Sr₆ScGaB₆O₁₈ (R3̄), Li atom occupying a Sc lattice site, in the growth environment that most promotes this defect by ML-r²SCAN with HSE06 band edges (remark: further charges may be stable) -> formation energy with Fermi level in mid gap -0.68 eV
Nb₆V₂ZnSi₃Ni₁₂ (I4̄m2), (001) surface by ML-RPBE -> adsorption energy of N2 by RPBE -1.38 eV
SrNbV6CrO18 (P4bm) by ML-r²SCAN+U -> bulk modulus 93 GPa
tetragonal YSi₂(103) deposited on LaVO₄(010) by ML-r²SCAN+rVV10 with HSE06 band edges (remark: this method failed a lab check) -> electron barrier 0.67 eV